Compound & Space group & Case & Functional & Remark & Result \\
\hline
rhombohedral LaRhP$_2$ & R-3m, No. 166 & (0001) slab & ML-r2SCAN meta-GGA & - & specific surface energy 1.28 J m-2 \\
Zr-terminated calcium zirconate (010) with a CuPd(110) overlayer & - & - & ML-r²SCAN+rVV10 & this method failed a lab check & W$_{sep}$ 1.42 J m-2 \\